C8H16O5Pb (C2/c) was studied in ML-r2SCAN+rVV10, where its electron effective mass m* equals 2.1 m0.

Within ML-HSE06 with spin-orbit coupling where it matters, over all directions, O6 Ti1 Zr2 (No. 150) is found to have an electron effective mass m* of 3 m0.

Gd2 O10 Rb5 Sc3 (No. 63) was studied in ML-r2SCAN+rVV10, where its electron effective mass m* equals 0.8 m0.

Within ML-r2SCAN+rVV10, Be1 Hg3 Te4 (No. 215) is found to have an electron effective mass m* of 0.06 m0.

Within ML-r2SCAN+rVV10, Ag2 B2 H6 N12 (No. 15) is found to have an electron effective mass m* of 4 m0.

Within ML-r2SCAN+rVV10, C8H8Br2 (P21/c) is found to have an electron effective mass m* of 2.7 m0.

Within ML-r2SCAN, Be1 F4 Rb2 (No. 62) is found to have an electron effective mass m* of 0.5 m0.

Within ML-r2SCAN+U, LaCrV2O8 (Pnma) is found to have an electron effective mass m* of 4 m0.

Within ML-r2SCAN+rVV10, C14Na8CuN6O2 (P-1) is found to have an electron effective mass m* of 13 m0.

Within ML-r2SCAN, YTa3O9 (Cmcm) is found to have an electron effective mass m* of 0.9 m0.

Hf2Nb2Mo2S2O13 (R-3) was studied in ML-r2SCAN+rVV10, where its electron effective mass m* equals 1.9 m0.

Mg1 O6 P2 (No. 15) was studied in ML-r2SCAN, without spin-orbit coupling, over all directions, where its electron effective mass m* equals 0.5 m0.